formula  symmetry  functional  valence-band hole effective mass [m_e]
Mg4Al6O12Se  I-43m  ML-r2SCAN  18.5
AcSbH2S4  P-43m  ML-r2SCAN+rVV10  1.28
ZnAl2SnO6  P21  ML-r2SCAN  4.5
Tl2PbPuCl8  P2/m  ML-r2SCAN+rVV10  1.63
NaSnReO6  Cm  ML-r2SCAN  4.2
BaICl  P4/nmm  ML-r2SCAN+rVV10  1.55
MnCuAgP2O8  P21  ML-r2SCAN+U  8.7
PrB2O4Cl  P-1  ML-r2SCAN  2.25